Approximate values: calculated results with some random noise added.

The segregation energy from bulk Ge obtained with approximate DFT (r2SCAN) for Be in place of Ge or Si at the interface of Ge on Si(111) (1.95×10¹⁴ per cm²) is 0.12 eV.
For B in place of Al or Ga at the interface of Al0.25Ga0.75N on GaN(0001) (2.85×10¹⁴ per cm²), the ΔE_seg (Al0.25Ga0.75N bulk → interface) at the approximate DFT (r2SCAN) level of theory is 0.14 eV.
Checked the approximate hybrid DFT (HSE06) ΔE_seg (In0.5Al0.5P bulk → interface) for As replacing P at the interface between In0.5Al0.5P and the In0.5Ga0.5P(001) substrate (1.55×10¹⁴ per cm²) and got about -0.11 eV.
The ΔE_seg (In0.5Al0.5P bulk → interface) for Ge_Al, Ge_Ga or Ge_In at the In0.5Al0.5P/In0.5Ga0.5P(001) interface (0.78×10¹⁴ per cm²), according to approximate DFT (r2SCAN), is about -0.01 eV.
